Machine-learning estimates, not calculations

With ML-estimated r2SCAN+rVV10, we obtain for tetragonal Sn (101) with a cubic ZrC (100) overlayer a W_sep of 1.49 J/m2.

Calculations on I4/mmm WSi2(110) on Pm-3m ScAl3(111) with ML-estimated r2SCAN+rVV10 yield a W_sep of 2.96 J/m2.

With ML-estimated r2SCAN+rVV10, we obtain for CaCu5-type ThIr5 (10-10) with an orthorhombic Hf3AlN (021) overlayer a W_sep of 5.57 J/m2.

Calculations on hexagonal WC (11-20) with a tetragonal Ta2Si (101) overlayer with ML-estimated r2SCAN+rVV10 yield a W_sep of 4.56 J/m2.

With ML-estimated r2SCAN+rVV10, we obtain for Fm-3m Cu(100) on I4/mmm Na4OI2(001) (remark: this method failed a lab check: work of separation) a W_sep of 0.47 J/m2.

With ML-estimated r2SCAN+rVV10, we obtain for Fm-3m ZrC(100) on F-43m GaAs(110) (remark: this method failed a lab check: work of separation) a W_sep of 1.3 J/m2.

Calculations on orthorhombic BaCu2Se2 (001) with a delafossite PtCoO2 (0001) overlayer with ML-estimated r2SCAN+rVV10 (remark: this method failed a lab check: work of separation) yield a W_sep of 3.28 J/m2.

With ML-estimated r2SCAN+rVV10, we obtain for the Al (111)–LaScO3 (010) (orthorhombic perovskite type) interface (remark: this method failed a lab check: a work of adhesion's change between two substrates) a W_sep of 1.36 J/m2.

Calculations on I4/mcm V5Si3(101) on Fm-3m RbI(110) with ML-estimated r2SCAN+rVV10 (remark: this method failed a lab check: work of separation) yield a W_sep of 0.64 J/m2.

Calculations on tetragonal CaHCl (001) with a CsCl-type TmTl (111) overlayer with ML-estimated r2SCAN+rVV10 (remark: this method failed a lab check: work of separation) yield a W_sep of 0.52 J/m2.

With ML-estimated r2SCAN+rVV10, we obtain for I4/mmm Pt2Si(100) on Fd-3m MgAl2O4(100) (remark: this method failed a lab check: work of separation) a W_sep of 1.5 J/m2.

Calculations on rhombohedral Ag3AsSe3 (11-20) with a c-BN (110) overlayer with ML-estimated r2SCAN+rVV10 yield a W_sep of 0.4 J/m2.

With ML-estimated r2SCAN+rVV10, we obtain for the NiAl (110)–Mg-terminated MgB2 (0001) (aluminium diboride type) interface (remark: this method has passed no lab check, and failed one on pairs that react) a W_sep of 2.56 J/m2.

Calculations on Fm-3m LaMg3(100) on Pnma SrCO3(101) with ML-estimated r2SCAN+rVV10 (remark: this method failed a lab check: work of separation) yield a W_sep of 0.99 J/m2.

With ML-estimated r2SCAN+rVV10, we obtain for η′-Cu6Sn5 (110) with a bcc Nb (100) overlayer a W_sep of 3.46 J/m2.

With ML-estimated r2SCAN+rVV10, we obtain for Ba(110) on NiGe(111) (MnP structure) (remark: this method has passed no lab check, and failed one on pairs that react) a W_sep of 2.02 J/m2.